Predictions of a model fitted to DFT for real and hypothetical materials (not calculations).

crystal & space group & method & remark & result \\
\hline
orthorhombic Cs2 Cu1 Te4 V1 & Fddd, no. 70 & ML-r²SCAN+rVV10 & - & hole mass 1.11 m_e \\
tetragonal As1 Au4 Nb1 & P4/mmm, no. 123 & ML-r2SCAN meta-GGA & - & bulk modulus 140 GPa \\
hexagonal Cu3 Nb7 O19 & P6$_3$/m, no. 176 & ML-HSE06 hybrid DFT & - & electronic permittivity 6.25 \\
InFeCu2Mo2Cl14 & P21/c & ML-r²SCAN+U+rVV10 & - & hole mass 10.5 m_e \\
monoclinic Au4 Se2 Te1 & C2/m, no. 12 & ML-GW (G₀W₀@r²SCAN) & - & estimated band gap 0.26 eV \\
trigonal In10 Ir1 Sn1 Y2 & P3m1, no. 156 & ML-r2SCAN meta-GGA & - & shear modulus 21.4 GPa \\
amorphous 80.2TiO$_2$-13.8Bi$_2$O$_3$-3.6Al$_2$O$_3$-2.4Ta$_2$O$_5$ (mol%) & - & ML-r²SCAN+rVV10 & a learned potential made the glass & Young's modulus 100 GPa \\
orthorhombic Cu4 Nd3 Sn4 & Immm, no. 71 & ML-r2SCAN meta-GGA & - & bulk modulus 84 GPa \\